Estimated by a model fitted to DFT

YSi2(10-10) [P6/mmm]/TaO2(110) [P42/mnm] by ML-predicted r²SCAN+rVV10 → work of separation per unit area 1.28 J/m²
BAs(110) [F-43m]/MgSb2O6(001) [P42/mnm] by ML-predicted r²SCAN+rVV10 → work of separation per unit area 2.71 J/m²
AuSn(10-11) [P63/mmc]/NiAl(110) [Pm-3m] by ML-predicted r²SCAN+rVV10 → work of separation per unit area 2.09 J/m²
P63/mmc MoS2(0001) on F-43m CdS(111)B by ML-predicted r²SCAN+rVV10 → work of separation per unit area 0.33 J/m²
P63/mmc Zr(10-10) on P2/c MgWO4(010) by ML-predicted r²SCAN+rVV10 (remark: this method failed a lab check: work of separation) → work of separation per unit area 2.1 J/m²
Fm-3m Ni(111) on I4/mcm Mo5Si3(100) by ML-predicted r²SCAN+rVV10 → work of separation per unit area 4.54 J/m²
YCo5(11-21) [P6/mmm]/CdS(10-10) [P63mc] by ML-predicted r²SCAN+rVV10 (remark: this method failed a lab check: work of separation) → work of separation per unit area 1.8 J/m²
TaRu(101) [P4/mmm]/Cu2CdSiTe4(103) [I-42m] by ML-predicted r²SCAN+rVV10 (remark: this method failed a lab check: work of separation) → work of separation per unit area 2.38 J/m²